# Output of a DFT surrogate (not first-principles results)

Calculations on the (010) surface of CaH4C4O6 (C2221) (from the bulk band edges) with ML-DFT-HSE06 yield an E_vac − E_VBM of 7.85 eV. Calculations on the (100) surface of Ga4HgSb4Te (#44) (from the bulk band edges) with ML-r2SCAN+rVV10 yield an E_vac − E_VBM of 4.67 eV. Calculations on the (010) surface of MoNiCa2O6 (#14) (from the bulk band edges) with ML-DFT-r2SCAN yield an E_vac − E_VBM of 6.65 eV. Calculations on the (100) surface of Mo4TbNa5O16 (#4) (from the bulk band edges) with ML-DFT-HSE06 (remark: 4f levels left out) yield an E_vac − E_VBM of 7.82 eV. Calculations on the (100) surface of Ge2SbAs3 (#55) (from the bulk band edges) with ML-r2SCAN+rVV10 yield an E_vac − E_VBM of 4.91 eV. With ML-DFT-r2SCAN, we obtain for the (100) surface of Si3AsN7 (#11) (from the bulk band edges) an E_vac − E_VBM of 6.25 eV. With ML-DFT-r2SCAN, we obtain for the (11-2) surface of Li10Ge7AuSe7S9 (#2) (from the bulk band edges) an E_vac − E_VBM of 5.57 eV. With ML-DFT-r2SCAN, we obtain for the (010) surface of GaYSr2S5 (#36) (from the bulk band edges) an E_vac − E_VBM of 6.69 eV.